compound	symmetry	method	me* (∥ ab) [m₀]
Sr2CaBe3Sb2P2	I4mm	ML-r²SCAN+rVV10	0.256
Rb2ZrCl5Br	I4mm	ML-r²SCAN+rVV10	1.80